Formula & Space group & Case & Functional & Remark & Result \\
\hline
Hf6RuSc2 & P-62m & - & ML-r2SCAN meta-GGA & - & plasma frequency 2.8 eV \\
amorphous Ca0.6Zr0.4O1.4 on 4H-SiC & - & - & ML-r²SCAN with hybrid band edges & a learned potential made the glass; this method failed a lab check & ΔE$_{c}$ (Ca$_{0.6}$Zr$_{0.4}$O$_{1.4}$ relative to 4H-SiC) 0.0 eV \\
amorphous Ta67Zr26Al7 oxide & - & - & ML-r²SCAN+rVV10 & a learned potential made the glass & dens. 6.9 g cm⁻³ \\
LaSn$_{3}$/diamond(110) & - & - & ML-r2SCAN meta-GGA & - & interfacial energy 4.0 J/m2 \\
Ba2SrWO6 & I4/m & - & ML-r²SCAN+rVV10 & - & modulus of elasticity in shear 43 GPa \\
Li$_{2}$Te(111)/cubic CdS(110) stack & - & - & ML-r²SCAN+rVV10 & this method failed a lab check & work per unit area to separate the interface into two free surfaces 0.5 J/m2 \\
amorphous Cu64Nb36 oxide & - & - & ML-r²SCAN+rVV10 & a learned potential made the glass & dens. 5.2 g cm⁻³ \\
BeAs$_{2}$O$_{6}$(10$\bar{1}$) slab & C2 & - & ML-r2SCAN meta-GGA & - & E$_{surf}$ 0.8 J/m2 \\
Ru(0001) in contact with Ti-ended CaTiO$_{3}$(010) (orthorhombic perovskite type) & - & - & ML-r²SCAN+rVV10 with HSE06 band edges & - & Schottky barrier height for electrons 0.6 eV \\
Mg$_{3}$Sc$_{18}$Pd$_{4}$Pt$_{2}$ & Cmmm & - & ML-r2SCAN meta-GGA & - & plasma frequency 1.6 eV \\
β-(Al$_{x}$Ga$_{1-x}$)$_{2}$O$_{3}$ (x = 0.125)/β-Al$_{x}$In$_{1-x}$GaO$_{3}$ (x = 0.5) heterojunction on a (010) β-Al$_{0.5}$In$_{0.5}$GaO$_{3}$ substrate & - & - & an ML model of a dielectric-dependent hybrid + spin-orbit coupling & this method failed a lab check & conduction band offset of β-Al$_{0.5}$In$_{0.5}$GaO$_{3}$ with respect to β-Al$_{0.25}$Ga$_{1.75}$O$_{3}$ -0.2 eV \\
La$_{14}$Ta$_{6}$N$_{19}$ & Pm & - & ML-HSE06 hybrid DFT & - & predicted band gap 0.0 eV \\
CuAgAuAl & P4mm & - & ML-r2SCAN meta-GGA & - & plasma frequency 8.0 eV \\
NbMo2N3 & Pmn21 & - & ML-r2SCAN meta-GGA & - & predicted band gap 0.0 eV \\
Nb(110)/1L-arsenene junction & - & - & ML-r²SCAN+rVV10 with HSE06 band edges & this method failed a lab check & Schottky barrier height for electrons 0.9 eV \\
NaFeSi$_{2}$HO$_{6}$ & I$\bar{4}$2d & - & ML-r2SCAN meta-GGA & - & compression modulus 77 GPa \\
BL TaCl$_{2}$ & - & - & ML-r²SCAN+rVV10 & this method failed a lab check & energy per unit area required to separate the layers 0.24 J/m2 \\
BeIn$_{2}$GeN$_{4}$ & I$\bar{4}$ & neutral $\mathrm{V_{N}}$ center, nitrogen-rich environment & ML-r²SCAN+rVV10 & - & E$_{form}$ 1.7 eV \\
amorphous Al$_{21}$As$_{29}$Te$_{50}$ & - & - & ML-r2SCAN meta-GGA & a learned potential made the glass & static k value 17 \\
LiLu$_{3}$Te$_{4}$ & R$\bar{3}$m & - & ML-r²SCAN+rVV10 & - & compression modulus 52 GPa \\
amorphous (TiO$_{2}$)$_{0.407}$(La$_{2}$O$_{3}$)$_{0.163}$(MgO)$_{0.302}$(SiO$_{2}$)$_{0.128}$ & - & - & an ML model of a learned potential & - & dens. 4.6 g cm⁻³ \\
Ca$_{2}$PbVO$_{6}$ & C2/m & $\mathrm{N_{O}}$ center, optimal growth conditions for forming the defect & ML-r²SCAN with HSE06 band edges & further charges may be stable & defect formation energy at mid-gap 3.8 eV \\
amorphous (Ta$_{2}$O$_{5}$)$_{0.361}$(Y$_{2}$O$_{3}$)$_{0.279}$(HfO$_{2}$)$_{0.361}$ & - & - & ML-r2SCAN meta-GGA & a learned potential made the glass & static k value 19 \\
LaAlO$_{3}$/NaSbO$_{3}$ heterojunction on a (001) SrTiO$_{3}$ substrate & - & - & an ML model of a dielectric-dependent hybrid + spin-orbit coupling & this method failed a lab check & conduction band offset of NaSbO$_{3}$ with respect to LaAlO$_{3}$ -2.8 eV \\
amorphous Si$_{0.82}$Y$_{0.15}$Al$_{0.03}$O$_{1.319}$N$_{0.394}$ & - & - & an ML model of a learned potential & - & dens. 2.9 g cm⁻³ \\
Ca$_{2}$HfMoO$_{6}$ & P2$_{1}$/c & - & ML-r²SCAN+U & - & enthalpy of formation -3.2 eV per atom \\
amorphous In60Ga33Ge7 oxide & - & - & ML-r²SCAN+rVV10 & a learned potential made the glass & dens. 6.2 g cm⁻³ \\
Ni$_{5}$Al$_{6}$O$_{14}$ & Cmmm & - & ML-r2SCAN meta-GGA & - & electron effective mass m* 8 m_e \\
P63/mmc NbSe2(0001) on Cmc21 Sr2Nb2O7(010) & - & - & ML-r²SCAN+rVV10 with HSE06 band edges & this method failed a lab check & Schottky barrier height for electrons 2.4 eV \\
amorphous Si84La16 oxide & - & - & an ML model of a learned potential & - & dens. 2.8 g cm⁻³ \\
K$_{2}$AgGa$_{3}$F$_{12}$ & R$\bar{3}$m & - & ML-r2SCAN meta-GGA & - & m$_{h}$* 31 m_e \\
amorphous Fe$_{74}$Ta$_{11}$B$_{12}$C$_{3}$ & - & - & ML-r2SCAN meta-GGA & a learned potential made the glass & dens. 9.0 g cm⁻³ \\